Formula & Symmetry & Theory & SOC-induced valence-band spin splitting [meV] \\
\hline
Na2CN2 & I4/mmm & ML-r²SCAN+SOC & 0.0 \\